Calculated results with some random noise added

wurtzite AlN [P63mc], complex of Al-site Be and Al-site Li (Be_Al–Li_Al)
functional: approximate HSE06
(0/-) thermodynamic transition level above the valence band edge: 0.95 eV

o-HfO2 [Pca21], complex of Hf-site Si and Hf-site Sr (Si_Hf–Sr_Hf)
functional: approximate HSE06
remark: the host may rearrange around Si_Hf–Sr_Hf(0)
(0/2-) thermodynamic transition level above the valence band edge: 1.41 eV

ordered Hf0.5Zr0.5O2 [Pc], complex of Hf-site Sc and Hf-site Ti (Sc_Hf–Ti_Hf), an ordered alloy
functional: approximate HSE06
(2-/3-) thermodynamic transition level above the valence band edge: 5.27 eV

monoclinic ZrO2 [P21/c], complex of Zr-site Nb and an O vacancy (Nb_Zr–V_O)
functional: approximate HSE06
(2-/3-) thermodynamic transition level above the valence band edge: 5.29 eV